All values below are estimates from a machine-learned model of what the named method would give, not calculations or measurements. Some random noise has been added.

Going by ML-r2SCAN, the work of adhesion (energy per area to part the interface into relaxed surfaces, leaving the impurity where the energy is lower) for a film of Pd(001) on β-silicon nitride-type Si3N4(0001) with 2.0e14 O atoms per square centimetre at the interface (remark: not checked against measurements) should be 1.9 J/m².
For the impurity-modified work of separation for Rh(001) bonded to orthorhombic perovskite-type LaScO3(100) with 6.6 atoms of Cl per square nanometre in between (remark: not checked against measurements), the ML-r2SCAN value is 0.1 J/m2.
Next is one F atom in an interstitial position at the interface of Pt5Ga3 on SiGe(110) (remark: an idealized interface), where ML-r2SCAN puts the segregation energy (final minus initial energy as the dopant leaves the semiconductor interior for the best interface site) at -0.75 eV.
If you need the pair binding energy (neutral charge states, negative if unbound) for a defect pair in SiGe, ordered as zinc blende (the real alloy is random) with a single Li atom replacing Ge next to the Al_Si substitutional defect, ML-HSE06 gives 1.7 eV.
For substitutional Na on the Ge site paired with a single vacancy at nearest-neighbour distance in germanium, the neutral-pair binding energy at the ML-HSE06 level of theory is 2.4 eV.
Here the incremental interstitial binding energy for the Na interstitial added to a monovacancy with three Te substituted in its first shell in Si (remark: all defects neutral) is given by ML-HSE06 as about 0.9 eV.
